None of the values below was calculated or measured; each is a machine-learned estimate of what the named method would yield. Some random noise has been added.

For reference, the estimated r²SCAN segregation energy (dopant energy at the best interface site minus that inside the semiconductor) for the Ag interstitial at the interface that SiGe(001) forms with CaSi (CrB type) (remark: an idealized interface) is about -1.57 eV.
What does estimated r²SCAN give for the interfacial segregation energy of S substituting for Si at the interface of Si(110) with an overlayer of TaB2 (AlB2 type) (remark: an idealized interface)? -3.3 eV.
With estimated r²SCAN, the interface segregation energy (lowest-energy interface site minus semiconductor bulk site) for the Ga-on-Si substitution at the interface of SiGe(001) with an overlayer of ScAl3 (remark: an idealized interface) is about -0.68 eV.
In the case of the Hf_i defect placed at the Er5Si3-on-Si(111) interface (remark: an idealized interface), the solute segregation energy (energy with the dopant at its preferred interface site less that with it in the semiconductor) from estimated r²SCAN is -2.1 eV.
The entry for Te on the Si sublattice at the interface that SiGe(110) forms with Pt2Si (remark: an idealized interface) records the estimated r²SCAN segregation energy (best interface site versus semiconductor bulk, negative values favour pile-up) as -1.4 eV.
Here the interface segregation energy (lowest-energy interface site minus semiconductor bulk site) for one Mn atom in an interstitial position at an interface site in the In/Ge(111) stack (remark: an idealized interface) is given by estimated r²SCAN as -2.7 eV.
